Compound, Space group, System, Method, Result
NdPt2(110)/Tc(10-10) stack, -, -, ML-r2SCAN+rVV10, shortest distance across 2.53 Å
tantalum pentoxide (Ta2O5), Cmcm, at 300 K, ML-r2SCAN, frequency below which heat is carried (90%) 236 cm-1